Surrogate-model predictions

m-HfO2, N on the O sublattice directly beside a vacancy on the O sublattice by ML-estimated HSE06 (remark: shallow levels aren't counted) -> transition level for +6/+4 relative to the VBM 0.9 eV